Machine-learning estimates, not calculations

* sapphire (Al2O3), N–Ga complex (N_O–Ga_Al): surrogate HSE06 complex binding energy (energy released on pairing) for neutral pair from neutral constituents 0.15 eV
* α-SnO (P4/nmm), Lu on Sn's site next to N on O's site: ML-predicted HSE06 complex binding energy (energy released on pairing) for Lu_Sn^- + N_O^- → (Lu_Sn-N_O)^2- -0.45 eV
* beta-Ga2O3 (C2/m), C–C complex (C_O–C_Ga): ML-HSE06 complex binding energy (energy released on pairing) for neutral pair from neutral constituents 3.08 eV
* 4H-SiC, vacancy–Sr complex (Vac_Si–Sr_Si): estimated HSE06 complex binding energy (energy released on pairing) for n-type limit, EF = Ec -0.72 eV
* AlN, Sc–Cl complex (Sc_Al–Cl_N): ML-HSE06 complex binding energy (energy released on pairing) for Cl_N^2+ + Sc_Al^0 → (Cl_N-Sc_Al)^2+ 0.23 eV
* Si, Pt–Fe complex (Pt_Si–Fe_Si): ML-estimated HSE06 complex binding energy (energy released on pairing) for neutral pair from neutral constituents 0.89 eV
* hexagonal La2O3 (P-3m1), Ba–As complex (Ba_La–As_O): surrogate HSE06 complex binding energy (energy released on pairing) for As_O^+ + Ba_La^- → (As_O-Ba_La)^0 0.49 eV
* cubic Y2O3, Li–F complex (Li_i–F_O): surrogate HSE06 complex binding energy (energy released on pairing) for neutral pair from neutral constituents 0.9 eV
* baddeleyite-type HfO2, Sr–Mo complex (Sr_Hf–Mo_Hf): ML-predicted HSE06 complex binding energy (energy released on pairing) for Mo_Hf^2+ + Sr_Hf^0 → (Mo_Hf-Sr_Hf)^2+ 0.23 eV
* zinc-blende ZnS (F-43m), Cu on Zn's site next to interstitial vanadium (V, which isn't a vacancy): ML-estimated HSE06 complex binding energy (energy released on pairing) for EF = Ev + Eg/2 1.09 eV
* m-ZrO2, Te–Ga complex (Te_O–Ga_Zr): ML-HSE06 complex binding energy (energy released on pairing) for Ga_Zr^+ + Te_O^6+ → (Ga_Zr-Te_O)^7+ 2.48 eV
* rutile GeO2 (P42/mnm), S–F complex (S_O–F_O): ML-predicted HSE06 complex binding energy (energy released on pairing) for neutral pair from neutral constituents 0.26 eV
* low quartz (SiO2), Li–vacancy complex (Li_i–Vac_O): ML-HSE06 complex binding energy (energy released on pairing) for Vac_O^0 + Li_i^- → (Vac_O-Li_i)^- 0.88 eV
* HfZrO4 (Pc), Be on Zr's site next to a vacancy of O, an ordered alloy: surrogate HSE06 complex binding energy (energy released on pairing) for Be_Zr^2- + Vac_O^0 → (Be_Zr-Vac_O)^2- 0.31 eV
* zinc-blende InP (F-43m), Se on P's site next to Sr on In's site: surrogate HSE06 complex binding energy (energy released on pairing) for Se_P^+ + Sr_In^- → (Se_P-Sr_In)^0 0.54 eV
* cubic BAs (F-43m), N–N complex (N_i–N_As): ML-predicted HSE06 complex binding energy (energy released on pairing) for N_As^0 + N_i^- → (N_As-N_i)^- 1.51 eV
* fluorite CaF2, Si–S complex (Si_Ca–S_F): ML-predicted HSE06 complex binding energy (energy released on pairing) for S_F^- + Si_Ca^2+ → (S_F-Si_Ca)^+ 3.23 eV
* InGaZnO4 (P2/m), Ta on In's site next to interstitial H, an ordered alloy: estimated HSE06 complex binding energy (energy released on pairing) for EF = Ev + Eg/2 -0.45 eV
* Ge, Mg–Al complex (Mg_Ge–Al_Ge): estimated HSE06 complex binding energy (energy released on pairing) for Al_Ge^- + Mg_Ge^2- → (Al_Ge-Mg_Ge)^3- -1.02 eV
* bixbyite In2O3 (Ia-3), Co–Re complex (Co_i–Re_In): ML-estimated HSE06 complex binding energy (energy released on pairing) for Re_In^2+ + Co_i^+ → (Re_In-Co_i)^3+ -0.72 eV
* tetragonal rutile SnO2, In–Fe complex (In_Sn–Fe_Sn): ML-predicted HSE06 complex binding energy (energy released on pairing) for neutral pair from neutral constituents 1.08 eV
* GaAs, Zr–Se complex (Zr_Ga–Se_As): surrogate HSE06 complex binding energy (energy released on pairing) for Se_As^+ + Zr_Ga^+ → (Se_As-Zr_Ga)^2+ -0.33 eV
* CuAu-type InGaAs2, Li–Sn complex (Li_i–Sn_Ga), modeled as an ordered alloy: ML-predicted HSE06 complex binding energy (energy released on pairing) for n-type limit, EF = Ec -0.3 eV
* wurtzite ZnO (P63mc), interstitial F next to interstitial Li: surrogate HSE06 complex binding energy (energy released on pairing) for F_i^- + Li_i^+ → (F_i-Li_i)^0 0.84 eV